Neural-network predictions for materials that may not exist:

At the ML-r²SCAN+rVV10 level, Ca3RhSb (space group I4/m, No. 87) shows a cohesive energy (E_coh) of 3.78 eV per atom. At the ML-r2SCAN level, Fe2SnGe (space group P6mm) shows a cohesive energy (E_coh) of 4.05 eV per atom. At the ML-r²SCAN+rVV10 level, CaMgAl4Se4O4 (space group Fddd) shows a cohesive energy (E_coh) of 5.14 eV per atom. At the ML-r2SCAN level, PtZnAl4 (space group I41/amd, No. 141) shows a cohesive energy (E_coh) of 4.08 eV per atom. According to ML-r2SCAN, Ra2YSbO6 (space group Pna21, No. 33) has a cohesive energy (E_coh) of 5.49 eV per atom. At the ML-r2SCAN level, AgSiP (space group Pmn21) shows a cohesive energy (E_coh) of 3.63 eV per atom. According to ML-r2SCAN, BaScNi10 (space group Pmmm, No. 47) has a cohesive energy (E_coh) of 4.46 eV per atom. According to ML-r²SCAN+rVV10, AlFe2IO8 (space group P-1) has a cohesive energy (E_coh) of 4.64 eV per atom. According to ML-r²SCAN+rVV10, SrAg3Sb2 (space group P-1, No. 2) has a cohesive energy (E_coh) of 3.21 eV per atom. At the ML-r²SCAN+rVV10 level, Rb2LaInCl6 (space group R3, No. 146) shows a cohesive energy (E_coh) of 3.85 eV per atom. According to ML-r2SCAN, Y8Al7Cr16RuS48 (space group P-1, No. 2) has a cohesive energy (E_coh) of 4.66 eV per atom. At the ML-r²SCAN+rVV10 level, Y2FeTe4 (space group Pbam, No. 55) shows a cohesive energy (E_coh) of 4.51 eV per atom.